According to ML-r²SCAN+rVV10 with HSE06 band edges, a film of Pd₂Si(101̄0) (P6̄2m) on Ca₄Bi₂O(001) (I4/mmm) (remark: this method failed a lab check) has a p-SBH of 0.16 eV.
At the ML-r²SCAN+rVV10 with HSE06 band edges level, a film of TbHg(100) (Pm3̄m) on AlF₃(011̄2) (R3̄c) (remark: this method failed a lab check; 4f levels left out) shows a p-SBH of 8.25 eV.
At the ML-r²SCAN+rVV10 with HSE06 band edges level, a film of TaN(112̄0) (P6̄2m) on InSe(0001) (P6₃/mmc) (remark: this method failed a lab check) shows a p-SBH of 0.20 eV.
According to ML-r²SCAN+rVV10 with HSE06 band edges, a film of Ti₂O₃(0001) (R3̄c) on GaP(111)B (F4̄3m) (remark: this method failed a lab check) has a p-SBH of 1.23 eV.
At the ML-r²SCAN+rVV10 with HSE06 band edges level, Fm-3m GdSb(100) on F-43m CuI(110) (remark: this method failed a lab check; 4f levels left out) shows a p-SBH of 1.10 eV.
At the ML-r²SCAN+rVV10 with HSE06 band edges level, a film of Ti₃Al(0001) (P6₃/mmc) on PbTi₃O₇(001) (P2₁/m) (remark: this method failed a lab check) shows a p-SBH of 2.81 eV.
According to ML-r²SCAN+rVV10 with HSE06 band edges, a film of NbIr(101) (P4/mmm) on BaO(100) (Fm3̄m), fit 2 (remark: this method failed a lab check) has a p-SBH of 3.09 eV.
At the ML-r²SCAN+rVV10 with HSE06 band edges level, a film of CoSi(100) (P2₁3) on PrOBr(001) (P4/nmm) (remark: this method failed a lab check; 4f levels left out) shows a p-SBH of 3.76 eV.
According to ML-r²SCAN+rVV10 with HSE06 band edges, a film of Nb₄AlC₃(0001) (P6₃/mmc) on SrZn₂As₂(101̄1) (P3̄m1) (remark: this method failed a lab check) has a p-SBH of 0.81 eV.
According to ML-r²SCAN+rVV10 with HSE06 band edges, a film of RhTe(101̄0) (P6₃/mmc) on AlSb(111)A (F4̄3m), fit 2 (remark: this method failed a lab check) has a p-SBH of 0.56 eV.
According to ML-r²SCAN+rVV10 with HSE06 band edges, a film of TiAlN₂(001) (P4/mmm) [rock salt (100)] on AlGaAs₂(100) (P4̄m2) [zincblende (110)] (remark: this method failed a lab check) has a p-SBH of 0.71 eV.
At the ML-r²SCAN+rVV10 with HSE06 band edges level, a film of Cr₂AlC(0001) (P6₃/mmc) on SrTiN₂(001) (P4/nmm) (remark: this method failed a lab check) shows a p-SBH of 1.67 eV.
According to ML-r²SCAN+rVV10 with HSE06 band edges, P63/mmc Cd(0001) on F-43m BP(110) (remark: this method failed a lab check) has a p-SBH of 0.65 eV.
According to ML-r²SCAN+rVV10 with HSE06 band edges, a film of TiSi₂(010) (Cmcm) on La₂O₂Se(011̄1) (P3̄m1) (remark: this method failed a lab check) has a p-SBH of 2.47 eV.
At the ML-r²SCAN+rVV10 with HSE06 band edges level, a film of VNi₃(112) (I4/mmm) on KLuS₂(101̄1) (R3̄m) (remark: this method failed a lab check) shows a p-SBH of 2.42 eV.
According to ML-r²SCAN+rVV10 with HSE06 band edges, a film of PdSb₂(110) (Pa3̄) on Ba₂TiO₄(101̄) (P2₁/c) (remark: this method failed a lab check) has a p-SBH of 3.19 eV.
At the ML-r²SCAN+rVV10 with HSE06 band edges level, I41/amd Sn(110) on Pm-3m BaZrO3(100), fit 3 (remark: this method failed a lab check) shows a p-SBH of 3.24 eV.
According to ML-r²SCAN+rVV10 with HSE06 band edges, Im-3m V(100) on Ia-3 La2O3(110) (remark: this method failed a lab check) has a p-SBH of 4.22 eV.
According to ML-r²SCAN+rVV10 with HSE06 band edges, a film of HoHg(110) (Pm3̄m) on Si(110) (Fd3̄m) (remark: this method failed a lab check; 4f levels left out) has a p-SBH of 0.61 eV.
According to ML-r²SCAN+rVV10 with HSE06 band edges, a film of Al(110) (Fm3̄m) on InGaP₂(001) (P4̄m2) [zincblende (100)] (remark: this method failed a lab check) has a p-SBH of 0.81 eV.
At the ML-r²SCAN+rVV10 with HSE06 band edges level, Cmcm YSi(010) on R-3m CdBr2(0001) (remark: this method failed a lab check) shows a p-SBH of 3.77 eV.
At the ML-r²SCAN+rVV10 with HSE06 band edges level, a film of Pd₂Si(101̄0) (P6̄2m) on Al₂O₃(0001) (R3̄c) (remark: this method failed a lab check) shows a p-SBH of 3.50 eV.
At the ML-r²SCAN+rVV10 with HSE06 band edges level, a film of YB₂(112̄0) (P6/mmm) on LaAsTe(001) (Pnma) (remark: this method failed a lab check) shows a p-SBH of 0.48 eV.
According to ML-r²SCAN+rVV10 with HSE06 band edges, a film of MoP(101̄0) (P6̄m2) on Ba₂ZnN₂(001) (I4/mmm) (remark: this method failed a lab check) has a p-SBH of 0.31 eV.